Surrogate-model predictions

crystal; symmetry; case; theory; remark; result
rutile SnO₂; -; Zn–Ag defect pair (Zn_{Sn}–Ag_{Sn}); ML-estimated hybrid DFT (HSE06); -; complex binding energy (neutral pair from neutral constituents, positive = bound) 1.24 eV
ZrO2; P42/nmc; I migration by the vacancy mechanism, tetragonal, on O's site, paired with a vacancy of O, charge +1; ML-DFT (r2SCAN); -; migration barrier 3.68 eV
2H-WSe₂; -; vacancy–K defect pair (V_{Se}–K_{W}); ML-estimated hybrid DFT (HSE06); shallow levels aren't counted; (1−/2−) charge transition level below the CBM 0.38 eV
rutile GeO₂; -; Zr–La defect pair (Zr_{Ge}–La_{Ge}); ML-estimated hybrid DFT (HSE06); -; complex binding energy (neutral pair from neutral constituents, positive = bound) 0.23 eV
beta-Si₃N₄; -; Al–Al defect pair (Al_{Si}–Al_{Si}); ML-predicted hybrid DFT (HSE06); -; complex binding energy (Al_{Si}⁰ + Al_{Si}⁰ + h⁺ → (Al_{Si}-Al_{Si})¹⁺, positive = bound) 0.33 eV
monoclinic HfO₂; P2₁/c, monoclinic; O–Al defect pair (Oᵢ–Al_{Hf}); ML-hybrid DFT (HSE06); -; complex binding energy (Fermi level at the host's own trapped hole's level, positive = bound) 0.87 eV
SiC; F-43m; N migration by the interstitial mechanism, 3C, charge -1; surrogate hybrid DFT (HSE06); -; migration barrier 2.21 eV
GaAs; -; Y–S defect pair (Y_{Ga}–S_{As}); ML-predicted hybrid DFT (HSE06); -; complex binding energy (EF at the VBM, positive = bound) 0.33 eV